Machine-learning estimates for materials that may not exist:

* rhombohedral ScGaAsN in R-3m, No. 166: ML-DFT (r2SCAN) F_vib(200 K) 33 meV per atom
* cubic Sc8As7N in F-43m, No. 216: ML-DFT (r2SCAN) F_vib(200 K) 18 meV per atom
* triclinic Y2Co3GaO8 in P-1, No. 2: ML-DFT (r2SCAN) F_vib(200 K) 52 meV per atom
* monoclinic SmOI (samarium oxyiodide) in C2/m, No. 12: ML-r²SCAN+rVV10 F_vib(200 K) 12 meV per atom